All results below come from a machine-learned surrogate that estimates what the named method would give; none is a calculation or measurement. Some random noise has been added.

Estimated r²SCAN+rVV10 relaxed work of separation (impurity left on the energetically preferred surface) for Tl (0001) bonded to Zr-terminated Zr2SnC (0001) (211 MAX type) with H at a coverage of 1.00 ML in between (remark: this method has passed no lab check, and failed one on pairs that react): 0.89 J m⁻².
Q: What is the estimated DFT-r2SCAN film-substrate work of separation (including relaxation, with the impurity remaining on the surface where it is more stable) for a film of W (110) on MgO (110) (rock salt type) with 6.7 atoms/nm² of Cl at the interface (remark: not checked against measurements)? A: 0.26 J m⁻².
Note on the Ga_Si-Ta_i complex in diamond cubic silicon: Eb (neutral pair from neutral constituents, isolated defects minus complex) with estimated DFT-HSE06 is about 1.7 eV.
This section concerns the Zn_i-Be_Ge complex in diamond-cubic Ge (#227), whose pair binding energy (neutral defects, > 0 is attractive) in estimated DFT-HSE06 is 1.7 eV.
We consider interstitial vanadium adjacent to substitutional Br on the C site in zinc-blende SiC, for which the estimated DFT-HSE06 complex binding energy (neutral pair from neutral constituents, positive = bound) is about 0.0 eV.
With the estimated DFT-HSE06 functional, the binding energy (positive if they attract) (between neutral defects) for the zinc–chromium complex (Zn_i–Cr_i) in α-quartz GeO2 works out to about 0.59 eV.
The pair binding energy (neutral defects, positive = bound) that estimated DFT-HSE06 assigns to a C–Mg defect pair (C_i–Mg_Ge) in zinc blende Si0.5Ge0.5 (chemically ordered alloy) is 2.4 eV.
The entry for N substituting for Ge placed at the TaSi2-on-Ge (110) interface (remark: an idealized interface) records the estimated DFT-r2SCAN bulk-to-interface transfer energy (dopant energy at the best interface site minus that in the semiconductor) as -2.4 eV.
If estimated DFT-HSE06 is used for the Vac_Se–Ni_i center in zinc-blende ZnSe, the resulting binding energy (positive if they attract) (between neutral defects) is 2.6 eV.
For the Fe_i defect at the boundary between SiGe (001) and a film of Mo2C (remark: an idealized interface), we find the estimated DFT-r2SCAN interfacial segregation energy (energy at the preferred interface site, taking the semiconductor interior as zero) to be about -2.0 eV.
We report the estimated DFT-HSE06 pairing energy (positive means attraction) for neutral defects for Br on N's site next to Ru on Al's site in wurtzite AlN (P63mc) as 1.0 eV.
Going by estimated r²SCAN+rVV10, the interfacial work of separation (both surfaces relaxed, impurity retained by the one that binds it more strongly) for Tl (0001) on TaSi2 (10-11) (C40 type) with N impurities at 3.4e14 cm⁻² where the two meet (remark: this method has passed no lab check, and failed one on pairs that react) should be about 1.3 J m⁻².
